Approximate values: calculated results with some random noise added.

For interstitial Ta diffusion in anatase TiO2 (5+ charge state) (remark: In r2SCAN a form with the displaced host atom further from the guest, or the host further rearranged, lies up to 0.3 eV below the lowest compact form), approximate r²SCAN gives the 3D migration barrier as 2.2 eV.
Applied to the Sn–Li complex (SnZn–LiZn) in B4 ZnO (remark: a level of Li_Zn(0) may be missing; Li_Zn probably holds its hole too weakly here), approximate HSE06 gives the binding energy of the complex for EF at the VBM (energy cost of separating the pair) as about 0.78 eV.
If approximate r2SCAN+rVV10 with HSE06 band edges is used for orthorhombic AlGaN2(100) [wurtzite (11-20)] on top of orthorhombic TiP2S6(100), the resulting ΔEc (AlGaN2 relative to TiP2S6) is 1.3 eV.
Modelling a vacancy of Si next to interstitial Li in α-quartz SiO2 (P3221) (remark: the atom fills the vacancy; v_Si–Li_i(-3) may not be converged; v_Si(-4) may not be converged) with approximate r²SCAN, one finds that the binding energy of the complex for V_Si (q = -4) + Li_i (q = +1) -> (V_Si-Li_i) (q = -3) (energy cost of separating the pair) is 5.69 eV.
In the case of vacancy-assisted diffusion of substitutional Pt on Ag sites in fcc Ag, the diffusion activation energy from approximate r²SCAN is 1.73 eV.
The approximate r²SCAN data give the upper-bound migration barrier for 3D percolation for vacancy-assisted diffusion of substitutional S on N sites in wurtzite GaN (2+ charge state) (remark: The guest and the vacancy have formal charges of one sign, so they may repel, and be kept together only by the definition) as about 4.2 eV.
Here the 3D migration barrier for vacancy-assisted diffusion of substitutional Ag on Ir sites in fcc Ir is given by approximate r²SCAN as 2.50 eV.
The approximate HSE06 prediction for the migration energy barrier Em parallel to the (0 0 1) plane of interstitial Br diffusion in bulk 2H-WSe2 (1- charge state) (remark: r2SCAN's barrier changed by -0.36 eV from the smaller supercell to the larger, so it may not be converged in the cell's size) is 1.63 eV.
Property: ΔEv (Sr4P2O relative to HfSe3); system: tetragonal Sr4P2O(001) on top of monoclinic HfSe3(001); approximate r2SCAN+rVV10 with HSE06 band edges value: -0.47 eV.
Going by approximate PBE0, the binding energy of the complex for C_Al (q = -2) + La_Al (q = 0) -> (C_Al-La_Al) (q = -2) (energy cost of separating the pair) for the La–C complex (LaAl–CAl) in corundum (Al2O3) (remark: the host may rearrange around C_Al(-2)) should be about 1.4 eV.
